Predictions of a model fitted to DFT (not simulated directly).

compound & space group & case & theory & remark & result \\
\hline
KInTe2(100) [I4/mcm]/ScTaO4(110) [P2/c], lattice match 2 & - & - & ML-r²SCAN+rVV10 with HSE06 band edges & - & valence offset (film less substrate) 2.58 eV \\
Au7Mg4Mn3Na2Te18 & P3, trigonal & - & ML-r²SCAN, from the Fermi surface & - & mean plasma frequency 1.59 eV \\
amorphous SiBOxNy (Si:B = 62:38, O:N = 50:50) & - & - & ML-r²SCAN & a learned potential made the glass & static dielectric constant 5.30 \\
amorphous Si0.61La0.24Al0.15O1.805 & - & - & ML-r²SCAN & a learned potential made the glass & static dielectric constant 8.7 \\
interface between Er3Si5 and AlGaN2(10-10) & - & - & ML-r²SCAN & - & interface energy 0.23 J/m² \\
CuHfPd & Pnma, orthorhombic & (011) surface & ML-r²SCAN & - & work function 4.21 eV \\
iron(II) oxide & C2/c, monoclinic & (20-1) surface, from the bulk band edges & ML-HSE & - & ionization potential 4.45 eV \\
AlGaP (Al content 75%)–AlAs heterointerface (substrate: GaAs(110)) & - & - & ML-HSE06 with spin–orbit coupling & this method failed a lab check & electron barrier from the first layer into the second 0.17 eV \\
K2PS3Se2V & P1, triclinic & - & ML-r²SCAN+rVV10 & - & formation energy -1.00 eV per atom \\
CsHgI7Li2Pb & Pnma, orthorhombic & - & ML-r²SCAN and r²SCAN+rVV10 & - & static dielectric constant 14.0 \\
Tl2Al2As2O7 & P42/mcm & - & ML-r²SCAN & - & formation energy -1.96 eV per atom \\
Au3Nb9Si6Sr4 & C2/m, monoclinic & - & ML-r²SCAN & - & formation energy -0.49 eV per atom \\
CsH11Mg5 & P21, monoclinic & - & ML-r²SCAN+rVV10 & - & formation energy -0.25 eV per atom \\
AsBa2ORb & Pnma, orthorhombic & V_Ba migration, ion charge: 3, path: the easiest & ML-HSE06 on a learned potential's paths & - & migration barrier 0.62 eV \\
lanthanum niobate & I41/a, tetragonal & (114) surface & ML-r²SCAN & - & surface energy 0.93 J/m² \\
FeSe2(001) [Pnnm] with an YNi2(111) [Fd-3m] overlayer & - & - & ML-r²SCAN+rVV10 with HSE06 band edges & this method failed a lab check & electron barrier 1.06 eV \\